Estimates, from a fitted model

# ML-estimated refractive index; ML-estimated heat of formation [eV/atom]; ML-estimated thermal conductivity [W m⁻¹ K⁻¹]; ML-estimated modulus of compression [GPa]
cubic Pb0.3135Ba0.0165Cd0.541Sr0.129F2 (Fm-3m, no. 225), 1.62 -2.7 0.9 78
Rb4BaMg3F12, 1.44 -3.6 2.1 56
Ba0.75Sr0.25CO3, 1.65 -2.5 1.3 53
NaYb(GeO3)2, 1.75 -2.5 4.5 100
CdI, 2.51 -0.51 0.74 20
VBrF8, 1.60 -2.0 1.0 12
Mg5Nb2Al4O16, 1.89 -3.2 3.2 170
LiVO2(SeO3), 2.01 -1.9 1.9 40
CuH8Br4N2, 1.85 -0.52 1.2 16
(NH4)2PdF6, 1.49 -1.2 1.8 23
YTeH3CO7, 1.79 -1.8 1.3 51
Ta0.05Nb0.95F5, 1.48 -3.2 1.4 12
Ga5Co6S15F3 (P63/m), 2.67 -0.9 3.4 63
rhombohedral Na8TiO6 (R-3, no. 148), 1.71 -2.0 2.8 61
ZnHS2, 2.07 -0.59 3.7 33
LiDy(GeO3)2, 1.80 -2.6 3.3 100
Ba2YbO3F, 1.86 -3.5 1.9 80
Rb2Sr2S3O12, 1.56 -2.3 1.1 38
NiMoO3F2, 1.82 -2.1 2.5 77
HBSi2O6, 1.55 -2.7 4.6 55
Na1.2K0.8SO3, 1.54 -1.9 1.4 35
H2C4Te3, 2.56 0.43 3.6 13
cubic Ca3Co2Sn3O12 (Ia-3d, no. 230), 1.99 -2.3 4.5 150
Pb0.85Sn0.15F2, 1.84 -2.3 0.70 54
BaGaH2Cl3O2, 1.72 -2.0 1.3 31
La3AlSe5O, 2.71 -2.3 1.2 68
Zn0.986Sb0.2461Te0.755Cl0.013, 3.03 -0.48 3.8 50
K3Sr3S3IO13, 1.60 -2.4 1.1 46
Ag2Co2Cr3O12, 2.47 -1.4 1.7 65
Li4Ca4Fe6SO18, 2.05 -2.3 3.9 120
Cd3H2Br8, 1.89 -0.9 0.65 18
CsB3S5, 2.03 -0.76 2.5 18